Estimated by a model fitted to DFT

Formula & Case & Theory & Remark & Result \\
\hline
monoclinic HfO2 & As occupying one O site in the first coordination shell of the W-on-Hf substitution & ML-predicted HSE06 & shallow levels aren't counted & ε(+5/+3) − E_V 1.6 eV \\
4H-SiC & O_Si-Ti_Si pair & ML-estimated HSE06 & shallow levels aren't counted & energy of the +1/0 transition above the valence band top 1.09 eV \\